Formula  Space group  System  Method  Remark  Result
La4AgZn2Al  R-3m  (01-18) surface  ML-r2SCAN meta-GGA  -  O adsorption energy (r2SCAN) -2.88 eV
Nb2Pt3O8  Pbam  Pt on Nb's site  ML-r2SCAN with HSE06 band edges  further charges may be stable  transition level ε(0/-1) measured from the VBM 0.79 eV
Y3AsON4  I4/mcm  (101) surface  ML-r2SCAN meta-GGA  -  surface formation energy 1.38 J m⁻²
NiMoO4  C2/m  V_Ni defect  ML-HSE06 hybrid DFT  further charges may be stable  transition level ε(+1/0) measured from the VBM 0.87 eV
interface of In0.4375Al0.5625As0.25P0.75 with In0.4375Al0.5625As0.75P0.25 grown on In0.375Al0.625As(001)  -  -  ML-HSE06 with spin–orbit coupling  this method failed a lab check  conduction band step from the first layer to the second layer 0.10 eV
Bi4O7(010)/SnSe(100) [Pnma] heterointerface  -  -  ML-r2SCAN+rVV10 with HSE06 band edges  -  valence band step from the substrate to the film -1.37 eV
SrRu  Pm-3m  (211) surface  ML-r2SCAN meta-GGA  -  vacuum work function 2.41 eV
La4Te6Mo2BrO28F3  P3m1  -  ML-HSE06 hybrid DFT  -  electronic dielectric constant 3.38
La4Ti5Nb6O20  Immm  -  ML-r2SCAN meta-GGA  -  plasma energy ħω_p (r2SCAN) 1.51 eV
NaKWSe4  P21/m  -  ML-r2SCAN+rVV10  -  hole effective mass m_h* 1.04 m_e
nickel containing dissolved lanthanum at 600 kelvin  -  -  ML-r2SCAN meta-GGA  -  grain boundary segregation free energy -2.20 eV
K5Bi4SbSe2S8  R-3m  (01-12) surface  ML-r2SCAN+rVV10  -  surface formation energy 0.39 J m⁻²
In0.4375Ga0.5625As0.0625P0.9375/GaAs0.5P0.5 on AlAs0.0625P0.9375(001)  -  -  ML-HSE06 with spin–orbit coupling  this method failed a lab check  conduction band step from the first layer to the second layer 0.15 eV
Cd(0001) on LaOCl(001) (matlockite structure)  -  -  ML-r2SCAN+rVV10 with HSE06 band edges  -  φ_Bn 1.41 eV
interface of In0.1875Al0.625Ga0.1875As with AlAs0.5625Sb0.4375 grown on InP(001)  -  -  ML-HSE06 with spin–orbit coupling  this method failed a lab check  conduction band step from the first layer to the second layer 0.13 eV
YBa6O8I  Fm-3m  -  ML-r2SCAN meta-GGA  -  compression modulus 69 GPa